{"compound": "sodium zirconium oxide (Na₂ZrO₃)", "space_group": "C2/c", "system": "300 K", "method": "ML-r²SCAN", "median group velocity of heat-carrying phonons [km s⁻¹]": 3.56}
{"compound": "lithium manganese chloride (LiMnCl₃)", "space_group": "C2/m", "system": "300 K", "method": "ML-r²SCAN+U+rVV10", "median group velocity of heat-carrying phonons [km s⁻¹]": 2.26}
{"compound": "calcium thorium aluminum phosphide (Ca₁₀ThAl₃P₁₁)", "space_group": "P2₁3", "system": "300 K", "method": "ML-r²SCAN", "median group velocity of heat-carrying phonons [km s⁻¹]": 2.98}
{"compound": "ZnTa₂O₉P₂", "space_group": "Pnma", "system": "300 K", "method": "ML-r²SCAN+U", "median group velocity of heat-carrying phonons [km s⁻¹]": 2.38}